Neural-network predictions for known or invented materials:

[ML-HSE06 + spin-orbit coupling] Al₀.₉₃₇₅Ga₀.₀₆₂₅As/In₀.₇₅Al₀.₂₅P heterojunction on a (001) GaAs substrate (remark: this method failed a lab check): electron barrier from the first layer into the second = 0.0 eV
[ML-DFT-r2SCAN] Ti5Si3 on β-Ga2O3(100): interface energy = -1.6 J/m²
[ML-DFT-r2SCAN] Ta₃Fe/a-HfO₂ (remark: a learned potential made the glass): unrelaxed work of separation = 3.4 J/m²
[ML-DFT-r2SCAN] TiIrPd (Cmcm), (010) surface: surface energy = 1.8 J/m2
[ML-DFT-r2SCAN] Nb4Al3B2 (P4/mmm), Al and Nb on each other's sites, charge: 0: energy to exchange two nearby atoms = 2.1 eV
[ML-DFT-r2SCAN] AlGd₂O₄ (I4₁/a): bulk modulus = 156 GPa
[ML-DFT-r2SCAN] Ru₃Tl/a-HfSiO₄, interfacial oxygen 4.5 nm⁻² (remark: a learned potential made the glass): unrelaxed work of separation = 1.2 J/m²
[ML-r2SCAN+rVV10] Cu(001) deposited on β-YF3-structured YF₃(010) (remark: this method failed a lab check): work of separation = 0.4 J/m²